Crystal & Method & Remark & Predicted E$_{g}$ (Tauc) [eV] \\
\hline
amorphous K46Ta36Mg18 oxide & ML-r²SCAN with HSE06's shift & a learned potential made the glass; this method failed a lab check & 5.04 \\